Properties predicted by machine learning for real and hypothetical materials (not first-principles results)

According to ML-DFT-r2SCAN, C5 Fe2 Si1 Ti5 (P4/mmm) has an estimated E_g of 0.00 eV.
At the ML-DFT-r2SCAN level, the (10-12) surface plane of C1 Cr4 N3 (P63/mmc) shows a work function of 4.27 eV.
At the ML-r2SCAN and r2SCAN+rVV10 level, KHo2CuSe4 (Cmcm) shows an ε_∞ of 6.59.
According to ML-r2SCAN+rVV10, amorphous Ba20Se32Te48 (remark: a learned potential made the glass) has an elastic modulus of 22.1 GPa.
According to ML-DFT-HSE06, the (110) surface plane of Cl1 O4 Sc3 (Cmcm) (from the bulk band edges) has an IP of 7.65 eV.
According to an ML model of a dielectric-dependent hybrid + SOC, the interface of β-AlGaO3 with β-Ga0.5Al1.5O3 (substrate: β-Al1.25Ga0.75O3(010)) (remark: this method failed a lab check) has a valence band offset of β-AlGaO3 with respect to β-Al1.5Ga0.5O3 of 0.14 eV.
At the ML-DFT-r2SCAN level, LaTi2Co2 (I4/mmm) shows an incompressibility of 105 GPa.
At the ML-DFT-r2SCAN level, Ca1 O4 Zn1 Zr1 (Cmcm) (remark: without LO-TO splitting) shows an ω_max(Γ) of 720 cm^-1.